Machine-learning estimates, not calculations

Formula, Symmetry, System, Theory, Remark, Result
diamond-cubic germanium, Fd-3m, Ga-Be pair (Ga_Ge–Be_i), ML-hybrid DFT (HSE06), shallow levels aren't counted, charge-state transition level (+/−) referenced to the VBM 0.7 eV
zincblende silicon carbide, -, Mg-Te pair (Mg_Si–Te_C), ML-estimated hybrid DFT (HSE06), shallow levels aren't counted, charge-state transition level (2+/+) referenced to the VBM 0.21 eV